Machine-learning estimates for real and hypothetical materials (not calculations)

We ran ML-r2SCAN+rVV10 with HSE06 band edges on HfB$_{2}$(10-11) [P6/mmm]/RuSb$_{2}$(101) [Pnnm] (remark: this method failed a lab check) and found that its n-type Schottky barrier height is 0.28 eV. We ran ML-r2SCAN+rVV10 with HSE06 band edges on Ti(10-10) [P6$_{3}$/mmc]/LaYO$_{3}$(100) [Pnma] (remark: this method failed a lab check) and found that its n-type Schottky barrier height is 1.74 eV. We ran ML-r2SCAN+rVV10 with HSE06 band edges on Rh(111) [Fm-3m]/ZnPtF$_{6}$(01-12) [R-3] (remark: this method failed a lab check) and found that its n-type Schottky barrier height is 1.01 eV. When V$_{3}$Sn(110) [Pm-3n]/As$_{2}$Se$_{3}$(010) [P2$_{1}$/c] is calculated with ML-r2SCAN+rVV10 with HSE06 band edges (remark: this method failed a lab check), the n-type Schottky barrier height is 1.24 eV. We ran ML-r2SCAN+rVV10 with HSE06 band edges on PdTe$_{2}$(0001) [P-3m1]/AlGaAs$_{2}$(100) [P-4m2] [zincblende (110)] (remark: this method failed a lab check) and found that its n-type Schottky barrier height is 1.05 eV. We ran ML-r2SCAN+rVV10 with HSE06 band edges on LaBi(100) [Fm-3m]/RuGe(100) [P2$_{1}$3] (remark: this method failed a lab check) and found that its n-type Schottky barrier height is 0.33 eV. When Ba$_{3}$SnO(110) [Pm-3m]/YAlO$_{3}$(100) [Pnma], fit 2 is calculated with ML-r2SCAN+rVV10 with HSE06 band edges (remark: this method failed a lab check), the n-type Schottky barrier height is 1.97 eV. We ran ML-r2SCAN+rVV10 with HSE06 band edges on I4/mmm MoSi2(101) on R-3c LaAlO3(11-20) (remark: this method failed a lab check) and found that its n-type Schottky barrier height is 1.12 eV. When Au(111) [Fm-3m]/La$_{2}$SiO$_{5}$(010) [P2$_{1}$/c] is calculated with ML-r2SCAN+rVV10 with HSE06 band edges (remark: this method failed a lab check), the n-type Schottky barrier height is 3.57 eV. We ran ML-r2SCAN+rVV10 with HSE06 band edges on Ni(111) [Fm-3m]/KNdS$_{2}$(10-14) [R-3m] (remark: this method failed a lab check; 4f levels left out) and found that its n-type Schottky barrier height is 0.68 eV. We ran ML-r2SCAN+rVV10 with HSE06 band edges on Ra(111) [Im-3m]/Si$_{2}$N$_{2}$O(100) [Cmc2$_{1}$] (remark: this method failed a lab check) and found that its n-type Schottky barrier height is 2.70 eV. We ran ML-r2SCAN+rVV10 with HSE06 band edges on Cmcm YGe3(010) on P42/mnm SnO2(100), fit 3 (remark: this method failed a lab check) and found that its n-type Schottky barrier height is -0.68 eV. We ran ML-r2SCAN+rVV10 with HSE06 band edges on Ta$_{2}$B(001) [I4/mcm]/Si(111) [Fd-3m] (remark: this method failed a lab check) and found that its n-type Schottky barrier height is 0.43 eV. We ran ML-r2SCAN+rVV10 with HSE06 band edges on Fm-3m Ir(110) on P212121 BaSiO3(001) (remark: this method failed a lab check) and found that its n-type Schottky barrier height is 2.50 eV. We ran ML-r2SCAN+rVV10 with HSE06 band edges on WC(10-10) [P-6m2]/AlGaAs$_{2}$(001) [P-4m2] [zincblende (100)] (remark: this method failed a lab check) and found that its n-type Schottky barrier height is 1.03 eV. When P63/mmc Mg(0001) on P4/nmm SnO(001) is calculated with ML-r2SCAN+rVV10 with HSE06 band edges (remark: this method failed a lab check), the n-type Schottky barrier height is -0.22 eV.